Values estimated by a neural network for real and hypothetical materials (not first-principles results)

Q: What does ML-r2SCAN give for Sc4Cr2Si3C3 (space group C2/c)?
A: The highest plasma frequency is 1.7 eV.

Q: What does ML-r2SCAN+U+rVV10 give for Na2WBr4F2 (space group C2/m)?
A: The volume is 24 Å³ per atom.

Task: estimate the ML-r2SCAN+rVV10 result for tetragonal Gd5Y4Sb6As (space group I4/mmm).
Answer: resistivity times mean free path along best axis 26 ×10⁻¹⁶ Ω m²

Task: estimate the ML-r2SCAN result for trigonal LiZnAlF6 (space group P-31c).
Answer: electron mass (along c) 0.6 m_e

Task: estimate the ML-r2SCAN result for hexagonal ZrIr4Pt (space group P6/mmm).
Answer: states at Fermi level with spin-orbit coupling 0.8 per eV per atom

Task: estimate the ML-r2SCAN result for cubic MnRuMgZn (space group F-43m).
Answer: reflectance (650 nm) 58 %

Q: What does ML-r2SCAN give for orthorhombic Y2BaRhGa2 (space group Ibam)?
A: The absorption of a small sphere in water (400 to 700 nm) is 21 μm²/μm³.

Q: What does ML-r2SCAN give for a neutral Hf-site vacancy in monoclinic NaAuHfO3 (space group Cm) (Hf-rich)?
A: The change of net moment is 2.5 μB.

Q: What does ML-r2SCAN give for monoclinic BaAsSi (space group Cc)?
A: The distance to the next valence band is 0.28 eV.

Q: What does ML-r2SCAN shifted to the HSE06 gap give for glaserite-type K3NaMo2O8 (space group P-3m1)?
A: The refractive index at 589 nm (across c) is 1.8.

Q: What does ML-r2SCAN give for orthorhombic Y4Au3Ga (space group Pmm2)?
A: The cohesive energy with spin-orbit coupling is 4.6 eV/atom.

Task: estimate the ML-r2SCAN result for tetragonal La3InAl12 (space group P4/mmm).
Answer: daylight through a 10 nm film 13 %

Task: estimate the ML-r2SCAN result for orthorhombic Sr3Sn2O7(001) surface (space group Cmcm).
Answer: filled surface states above valence top 0.32 eV

Q: What does ML-r2SCAN+rVV10 shifted to the HSE06 gap give for monoclinic Ca3Hg2P2H10C4O12 (space group P21/c)?
A: The onset of direct absorption at 10 per μm is 5.0 eV.

Q: What does ML-r2SCAN give for rhombohedral La2Mg12Al5 (space group R-3m)?
A: The lowest plasma frequency is 3.2 eV.

Q: What does ML-r2SCAN+rVV10 give for hexagonal Ta2GaC(0001) grown on tetragonal AgInSe2(101)?
A: The shortest distance across is 2.6 Å.

Q: What does ML-r2SCAN+rVV10 give for amorphous Si41N59 (2.445 g/cm3) (remark: a learned potential made the glass)?
A: The mean bond length is 1.75 Å.

Q: What does ML-r2SCAN give for La6GeSn2S14 (space group P3)?
A: The hole mass (in the ab plane) is 4 m_e.

Q: What does ML-r2SCAN give for rhombohedral Ba2MgB6O12 (space group R-3)?
A: The Poisson ratio is 0.28.

Task: estimate the ML-r2SCAN+U+rVV10 result for Mn2Ga7WO26 (space group Cmcm).
Answer: longitudinal sound speed 6.6 km/s

Task: estimate the ML-r2SCAN result for tetragonal Ta5Mn4Sc (space group P4/mmm).
Answer: interband ε2 (3 eV) 25

Task: estimate the ML-r2SCAN+rVV10 with HSE06 band edges result for a film of rhombohedral Mo3Te4(11-20) on cubic CaF2(111) (remark: this method failed a lab check).
Answer: hole barrier 5.0 eV

Q: What does ML-r2SCAN give for monoclinic MgNbCuTe4 (space group C2/m)?
A: The unscreened plasma energy of free electrons is 1.4 eV.

Task: estimate the ML-r2SCAN result for monoclinic NbCoPt3 (space group C2/c).
Answer: permittivity at 633 nm (ε1) 7

Task: estimate the ML-r2SCAN result for monoclinic Ta2Te2S (space group P21/m).
Answer: interband ε2 (3 eV) 12

Task: estimate the ML-HSE06 + SOC result for In0.1875Al0.0625Ga0.75N/In0.25Al0.625Ga0.125N on GaN(0001).
Answer: estimated second layer's gap 3.3 eV

Task: estimate the ML-r2SCAN and r2SCAN+rVV10 result for monoclinic CuInTeS (space group Cc).
Answer: reflectance below the gap 0.28

Q: What does ML-r2SCAN give for tetragonal ThNi2Sn2 (space group I4/mmm)?
A: The absorption of a small sphere in water (700 to 1350 nm) is 7.8 μm²/μm³.

Q: What does ML-r2SCAN+rVV10 and r2SCAN give for tetragonal Mg4P2Te (space group I-42d)?
A: The hole polaron mass is 0.9 m_e.

Task: estimate the ML-r2SCAN result for Co6PdRh (space group Pm-3m).
Answer: magnetic moment 1.66 μB per atom

Q: What does ML-r2SCAN give for triclinic LaYZn2Ga2O8 (space group P-1)?
A: The volume is 13 Å³ per atom.

Q: What does ML-r2SCAN give for tetragonal Sc4ZrN2 (space group I4/mmm)?
A: The longitudinal sound speed is 7.1 km/s.